Approximate values from a learned model for materials that may not exist (not first-principles results):

Sn3N4 (P63/m), Sb on Sn's site by ML-r²SCAN with HSE06 band edges (remark: further charges may be stable) → (0/1+) donor level above the valence band 1.7 eV
SrCa2O3 (P-3m1), Ca-site Tb (Tb_Ca) by ML-HSE06 (remark: further charges may be stable; 4f levels left out) → (0/1+) donor level above the valence band 5.0 eV